Sr6Ge5Sb3Pd18Pt6 in Cm, No. 8; ML-r2SCAN; formation energy: -0.67 eV per atom
HfAu2GaNd4 in R-3m, No. 166; ML-r2SCAN; shear modulus: 24.3 GPa
amorphous SiO2/HfO2 with an oxide layer of 75% Nd and 25% Ca; ML-r2SCAN (remark: a learned potential made the glass; this method failed a lab check; the HfO2 is largely crystalline); threshold shift: -0.693 V
SnCa4NaTe4 in Ccce, No. 68; ML-r2SCAN; formation energy: -1.53 eV per atom
Cr (110) bonded to monazite-type LaPO4 (010); ML-r2SCAN+rVV10 with HSE06 band edges; electron barrier: 3.03 eV
VBiO4 in I41/amd, No. 141, vanadium-site Ta; ML-r2SCAN with HSE06 band edges (remark: further charges may be stable); transition level above valence band (+1/0): 0.49 eV
PaPtRbS3 in Cmcm, No. 63, (001) surface; ML-r2SCAN+rVV10; ionization energy: 3.93 eV
Ca2SnGeP4 in I-4, carriers: electrons; ML-HSE06 with spin-orbit coupling where it matters; electron effective mass: 0.83 electron masses
Sn2NiIrSr in P4/nmm, No. 129, (101) surface; ML-r2SCAN; surface energy: 1.02 J/m²
silicon yttrium boron oxide glass (Y/(Si+Y+B) = 0.32, B/(Si+Y+B) = 0.25); ML-r2SCAN+rVV10 (remark: a learned potential made the glass); Young's modulus: 76 GPa
SnBi8Si7O28 in P1, No. 1; ML-r2SCAN; formation energy: -2.16 eV per atom
Te-Se-As glass (28 at.% Se and 17 at.% As, balance Te); ML-r2SCAN with HSE06's shift (remark: a learned potential made the glass; this method failed a lab check); predicted Tauc gap: 0.72 eV
SnGaO4 in P21/c, No. 14, (100) surface; ML-r2SCAN+rVV10; ionization energy: 7.67 eV
VAl2BeO6 in Pnma, No. 62; ML-r2SCAN+U; bulk modulus: 238 GPa
NbTlSe2 in P-6m2, No. 187; ML-r2SCAN; bulk modulus: 55 GPa
ZnPt4Sc5 in P4/mmm, No. 123; ML-r2SCAN; shear modulus: 47.5 GPa